- RhNiScY in F-43m: ML-r2SCAN formation enthalpy -0.62 eV/atom
- Bi2Li4SeO8 in P2_1/c: ML-r2SCAN formation enthalpy -1.56 eV/atom